Nb$_{3}$Sn contact on Cd$_{2}$SeTe (001) | ML-r2SCAN with HSE06 band edges (remark: this method failed a lab check) | Φ$_{Bn}$: 0.13 eV
Ga (010)/LiGaO$_{2}$ (100) (β-NaFeO2 type) | ML-r2SCAN+rVV10 with HSE06 band edges | Φ$_{Bn}$: 1.47 eV
(151)-oriented Fe$_{3}$WAu$_{12}$ surface (Fmmm) | ML-DFT-r2SCAN | ΔE_H* (r2SCAN): -0.33 eV
SrHfO3/NaTa0.25Nb0.75O3 on PbZr0.25Sn0.75O3(001) | an ML model of a dielectric-dependent hybrid with spin–orbit coupling (remark: this method failed a lab check) | valence-band edge of SrHfO$_{3}$ above that of NaTa$_{0.25}$Nb$_{0.75}$O$_{3}$: -0.67 eV
Mg$_{7}$ZrP$_{12}$Ir$_{14}$ (Im$\bar{3}$m) | ML-DFT-r2SCAN | formation energy from the elements: -0.69 eV per atom
Ca$_{7}$Nb$_{6}$S$_{21}$ (R$\bar{3}$), (Nb_Ca + Ca_Nb) defect complex, charge: 0 | ML-DFT-r2SCAN | defect formation energy E$_{form}$ of a closely spaced antisite pair: 1.93 eV
Y2ZrCu6 (P6/mmm), neutral Cu vacancy, Cu-rich | ML-DFT-r2SCAN | ΔE$_{f}$: 0.85 eV
Be$_{3}$Fe$_{3}$VSi$_{2}$O$_{14}$ (P321) | ML-r2SCAN+U | effective mass (holes): 4.7 m₀
(110)-oriented InSn$_{2}$Mo surface (Pmmn) | ML-r2SCAN+rVV10 | work function Φ: 4.29 eV
In0.125Al0.875P/Al0.3125Ga0.6875As0.875P0.125 on GaAs(001) | ML-HSE06 with spin–orbit coupling (remark: this method failed a lab check) | conduction-band edge of Al$_{0.3125}$Ga$_{0.6875}$As$_{0.875}$P$_{0.125}$ above that of In$_{0.125}$Al$_{0.875}$P: 0.50 eV
Ba$_{3}$CaPtO$_{6}$ (R$\bar{3}$c), Ba vacancy, in the growth that favours it most | ML-r2SCAN with HSE06 band edges (remark: further charges may be stable) | defect formation energy with E$_{F}$ halfway between the VBM and CBM: 0.04 eV
β′-NbRu (101) grown on rhombohedral BaTiO$_{3}$ (11$\bar{2}$0) | ML-r2SCAN+rVV10 (remark: this method failed a lab check) | interfacial work of separation: 2.20 J m⁻²